ML estimates for known or invented materials (not first-principles results).

Nb3B2 (100) grown on TiW (100) [bcc (100)] was studied in ML-r2SCAN+rVV10, where its contact potential difference equals 0.00 eV.
Within ML-r²SCAN, AlMg3La4 (space group R-3m, rhombohedral) is found to have a hyperbolic bandwidth of 0.000 eV.
Within ML-HSE, RbNbO3 (space group R-3) is found to have an estimated band gap with SOC of 5.43 eV.
Within ML-r2SCAN with HSE06 band edges, a substitutional Co impurity at the Ge site in Al2GeSe (space group I-42d, tetragonal) (growth conditions most conducive to defect formation) (remark: further charges may be stable) is found to have a defect formation energy ΔHD,q (q = 0, EF = EV) of 2.31 eV.
TaTl3Te4 (space group I-43m, cubic) was studied in ML-r2SCAN+rVV10, where its net magnetic moment μ equals 0.000 μB per atom.
GaRhBa2Ge2 (space group P-6m2, hexagonal) was studied in ML-r²SCAN, where its energy of the lowest plasmon mode equals 10.9 eV.
Within ML-r2SCAN+U, VTlGe2O6 (space group C2/c, monoclinic) is found to have a pressure derivative of the band gap of -2 meV/GPa.
SnCuRhMn (space group F-43m, cubic) was studied in ML-r²SCAN, where its interband contribution to ε2 at 0.75 eV equals 14.0.
Within ML-HSE, BiCsS (space group Cmcm, orthorhombic) is found to have an estimated Eg (direct) of 1.06 eV.
Within ML-r²SCAN, a neutral In vacancy defect in InNi2Ba (space group Pmma, orthorhombic) (at the In-rich extreme) is found to have a net magnetic moment change Δμ of -0.01 μB.
Within ML-r²SCAN, Au6Pd8Zn9Ta2C3 (space group C2/m, monoclinic) is found to have an imaginary relative permittivity (2nk) at 633 nm of 18.8.
Within ML-r²SCAN, AgCuZn3Al5Nb2 (space group P4/mmm, tetragonal) is found to have a resistivity–mean free path product (ρλ) of 18.7 ×10⁻¹⁶ Ω m².